- melt-quenched amorphous Hf0.53K0.47O0.82N0.32: ML-r2SCAN+rVV10 (remark: a learned potential made the glass) Young's modulus (Y) 68 GPa
- amorphous P29Se71: ML-r2SCAN+rVV10 (remark: a learned potential made the glass) Young's modulus (Y) 14 GPa
- a-Zr53B32Hf15: ML-DFT-r2SCAN (remark: a learned potential made the glass; the modulus is about 15% above a fully relaxed glass's) Young's modulus (Y) 116 GPa
- amorphous Si84Y16 oxynitride with 54% N: ML-r2SCAN+rVV10 (remark: a learned potential made the glass) Young's modulus (Y) 153 GPa
- amorphous Al38Bi35Hf27 oxide: ML-r2SCAN+rVV10 (remark: a learned potential made the glass) Young's modulus (Y) 93 GPa
- melt-quenched amorphous Si0.78Zr0.22O1.26N0.49: ML-r2SCAN+rVV10 (remark: a learned potential made the glass) Young's modulus (Y) 110 GPa
- melt-quenched amorphous Ta2O5-CaO-Ga2O3-Nb2O5 (36.1 mol% CaO, 13.1 mol% Ga2O3 and 4.9 mol% Nb2O5, balance Ta2O5): ML-r2SCAN+rVV10 (remark: a learned potential made the glass) Young's modulus (Y) 85 GPa
- amorphous Hf63Mo28Si9 oxide: ML-r2SCAN+rVV10 (remark: a learned potential made the glass) Young's modulus (Y) 98 GPa
- amorphous Zn33Ge32W26In9 oxide: ML-r2SCAN+rVV10 (remark: a learned potential made the glass) Young's modulus (Y) 59 GPa
- a-Ni55P23Zr22: ML-DFT-r2SCAN (remark: a learned potential made the glass; the modulus is about 15% above a fully relaxed glass's) Young's modulus (Y) 136 GPa
- melt-quenched amorphous La2O3-SiO2 (34.7 mol% SiO2, balance La2O3): ML-r2SCAN+rVV10 (remark: a learned potential made the glass) Young's modulus (Y) 79 GPa
- melt-quenched amorphous Se45K33Sb22: ML-r2SCAN+rVV10 (remark: a learned potential made the glass) Young's modulus (Y) 20 GPa